Formula  Symmetry  Case  Theory  Result
CuLiO2Sr  C2/c  -  ML-r2SCAN  electron polaron mass 1.46 m_e
F7O4Sb3  P21/m  (001) facet  ML-r2SCAN  predicted gap at face 2.61 eV
Br2Fr  I4/mmm  -  ML-r²SCAN+rVV10  electron mass (in the ab plane) 7.0 m_e
Bi7C8Ca2La14ReSb4  P2/m  -  ML-r²SCAN+rVV10  longitudinal sound speed 3.70 km/s
Sc3Se2  Fdd2  -  ML-r²SCAN+rVV10  universal anisotropy index 0.30
AlRh3Sc2  P-62c  -  ML-r2SCAN  universal anisotropy index 0.29
AuMgSrTe3  Cmcm  -  ML-r²SCAN+rVV10  mean sound speed 1.39 km/s
IrPbSe  P21/c  T = 300 K  ML-r2SCAN  lattice thermal conductivity (c) 7.5 W/(m K)
CuGa8Sn2Y3  Amm2  -  ML-r2SCAN  hydrostatic bulk modulus 72 GPa
K2CdAu4Se4  Ibam  -  ML-HSE06  refractive index 2.36
H14I2N2S12  P21/c  -  ML-r²SCAN+rVV10  predicted least direct gap 2.17 eV
GeN2Th2  I4/mmm  -  ML-r2SCAN  resistivity times mean free path along best axis 15.7 ×10⁻¹⁶ Ω m²
As2Ca4Ga2S3  R-3m  -  ML-r2SCAN  vibrational free energy (298 K) -13 meV/atom
CrSbTe3  Pnma  -  ML-r²SCAN+rVV10  vibrational free energy (50 K) 21.1 meV/atom
GaSe6Si2Tl  P-1  -  ML-r2SCAN  r2SCAN gap without the coupling 2.28 eV
BeIn2S3Te  P1  -  ML-r²SCAN+rVV10 and r²SCAN  size of hydrostatic d 2.02 pC/N
La2PdPtO6  C2/m  -  ML-r²SCANh  density 8.24 g/cm³
Cu4InSi3Sr2  P-4m2  -  ML-r2SCAN  reflectance (633 nm) 59.4 %
Co3Np2P5Ru  Pbca  -  ML-r2SCAN  size of the spin polarisation at Fermi level 0.7 %
Ca3Ge2Li2MgN6  C2/m  -  ML-r2SCAN  volume 12.4 Å³ per atom
rhombohedral La4Ti3O12(10-14) with an orthorhombic IrGe(001) overlayer  -  -  ML-r²SCAN+rVV10  shortest distance across 1.84 Å
TlMnWO6  P312  -  ML-r²SCAN+U  elastic constant (C11) 243 GPa
SmCoO3 (samarium cobaltite)  P-1  (001) facet  ML-r2SCAN  tensile surface stress averaged over directions 1.12 N/m
Ga16Sb7As7N2  P3  -  ML-r2SCAN  interband ε2 (3 eV) 11.1